compound	symmetry	theory	hydrostatic bulk modulus [GPa]
Cd1 H8 Mn12 N2 O3 S2	No. 2	ML-r2SCAN+rVV10	57
Ag2 Al16 La7 Si3 Y2	No. 12	ML-r²SCAN	74
Au1 Cu3 Y2	No. 69	ML-r²SCAN	87
Ag4 Hf1 Te4	No. 121	ML-r2SCAN+rVV10	43
Ag1 Pd2 Sc3	No. 123	ML-r²SCAN	108
Ni1 O8 Ru1 Tl2	No. 4	ML-r2SCAN+U	99
Mg2 O1 S1 Se2 Zn2	No. 2	ML-r2SCAN+rVV10	64
Ag1 C1 Co1 Y2	No. 123	ML-r²SCAN	103
Pt3 Sn1 Y4	No. 25	ML-r²SCAN	95
TaSn4Pt6W7	R-3m	ML-r²SCAN	201
Ca1 La1 Zn4	No. 44	ML-r²SCAN	51
Ca2 Ga3	No. 43	ML-r²SCAN	48